Estimates, from a fitted model

Columns: ML-estimated characteristic Debye temperature [K]; ML-estimated volume per atom V₀ [Å³/atom]; ML-estimated bulk modulus [GPa]
K2Sb4O11: 401 14.49 110
Co2SiSe4: 266 19.20 65
Be13Ga: 1058 8.69 110
BaCuS2SnTe2Tl: 178 29.1 33
ZrNi2P: 398 13.26 180
SmCo4As2 [P42/mnm]: 356 14.39 140
CsMn0.05Ag0.95C2: 157 29.5 22
Ta3Bi7: 172 26.3 68
SbS3 [Pm-3n]: 212 24.3 19
Zr2Ni0.89Fe0.11: 227 18.50 110
KTe2 [Pa-3]: 137 38.3 16
NiOs2: 436 13.05 320
Zn4Ag7As6: 202 18.89 71
Sr2Cr2Ti2OF2: 359 16.13 80
Ti2PtO: 358 12.85 210
orthorhombic Tl2CoPt [Cmcm]: 166 18.92 100
TmMnIn: 243 22.1 67
Nb3Pb0.92Ge0.08: 210 18.62 160
TiAlRh2 [Fm-3m]: 405 14.06 200
LaRhGe4Si2: 321 19.00 100
CuNiS2: 303 16.15 90
Ag2Pd: 256 16.11 130
Tb3Co3.2Si0.8: 257 18.75 90
Al20V2Se: 445 16.59 90